Machine-learning estimates, not calculations

When the 1NN complex of the Se-on-Si substitution with interstitial Na in silicon is calculated with ML-estimated HSE06, the binding energy of the complex formed via Se_Si(0) + Na_i(+1) + e⁻ → Se_Si–Na_i(0) is 0.57 eV.
When the H_i-N_i complex in monoclinic ZrO2 is calculated with ML-estimated HSE06, the charge-conserving binding energy for H_i(+1) + N_i(+1) → H_i–N_i(+2) is 0.19 eV.